To the reader: each result here is what a machine-learned model estimates the named functional would give, not a calculation or measurement. Some random noise has been added.

Evaluating the work of adhesion (energy per area to part the interface into relaxed surfaces, leaving the impurity where the energy is lower) for the interface between bismuth (0001) and A-type sesquioxide-type lanthanum oxide (0001) containing B at an areal density of 5.8 nm^-2 (remark: not checked against measurements) with ML-predicted r2SCAN meta-GGA gives 0.5 J/m2.
Going by ML-predicted HSE06 hybrid DFT, the binding energy (neutral pair from neutral constituents, positive means attraction) for germanium-site rhenium complexed with silicon-site antimony in zinc-blende Si$_{0.5}$Ge$_{0.5}$ (No. 216, compositionally ordered alloy) should be 1.35 eV.
If ML-predicted HSE06 hybrid DFT is used for C on Ge's site next to Co on Ge's site in diamond-cubic Ge (Fd-3m), the resulting E$_{bind}$ for neutral defects (positive means attraction) is about 0.17 eV.
The value we adopt for the ML-predicted HSE06 hybrid DFT binding energy (energy cost of separating the pair) for neutral pair from neutral constituents of Br on As's site next to interstitial Cl in cubic BAs (F-43m) is 2.1 eV.
With ML-predicted r2SCAN+rVV10, the separation energy per unit area (after relaxation, impurity kept on the side that minimizes the energy) for palladium (111) on orthorhombic perovskite-type strontium stannate (001) with a sheet density of 5.4e14 S atoms per cm² trapped beneath the film (remark: this method failed a lab check: a work of adhesion's change between two substrates) is about 0.6 J/m2.
Within ML-predicted r2SCAN+rVV10, the relaxed adhesion energy (work per area to split the interface, minimized over which surface keeps the impurity) for silver (001) in contact with W-terminated tungsten carbide-type tungsten carbide (0001) across an interface containing 1/4 ML of S (remark: this method has passed no lab check, and failed one on pairs that react) comes to 1.5 J/m2.
The binding energy (positive if they attract) (between neutral defects) for Mn(Ge)-Liᵢ in zinc-blende Si₀.₅Ge₀.₅ (an ordered alloy), according to ML-predicted HSE06 hybrid DFT, is 1.8 eV.
We consider Se on the Si sublattice at the buried interface of tungsten disilicide-covered SiGe (001) (remark: an idealized interface), for which the ML-predicted r2SCAN meta-GGA interfacial segregation energy (energy at the preferred interface site, taking the semiconductor interior as zero) is -1.68 eV.
Note that the ML-predicted HSE06 hybrid DFT pair binding energy (positive if bound) for neutral pair from neutral constituents for Bi on Si's site next to Pt on Si's site in diamond cubic Si (Fd-3m) is about 1.26 eV.
Our ML-predicted r2SCAN meta-GGA estimate of the segregation energy for a substitutional N atom where Rh$_3$Se$_8$ meets silicon (001) (remark: an idealized interface) is -2.3 eV.
Applied to a pair made of the sulfur interstitial and bromine on the oxygen site (S_i–Br_O) in ordered Hf0.5Zr0.5O2 (Pc, No. 7, compositionally ordered alloy), ML-predicted HSE06 hybrid DFT gives the pairing energy (neutral pair from neutral constituents, energy released on pairing) as 2.99 eV.
Note that the ML-predicted r2SCAN+rVV10 relaxed separation work (lower of the values for leaving the impurity on the film or on the substrate) for the nickel monoaluminide (110)/orthorhombic perovskite-type lanthanum scandate (100) stack with 0.56 ML of H between the layers (remark: this method failed a lab check: a work of adhesion's change between two substrates) is 1.5 J/m2.
